Neural-network predictions for materials that may not exist:

crystal & space group & method & remark & result \\
\hline
Ca5Ta2Ti3Se2S8 & R-3m & ML-r²SCAN & - & bulk modulus B 90 GPa \\
melt-quenched amorphous 64.7HfO$_2$–15.6Al$_2$O$_3$–19.7SiO$_2$ (mol%) & - & ML-r²SCAN & a learned potential made the glass & dielectric constant κ (static) 13.1 \\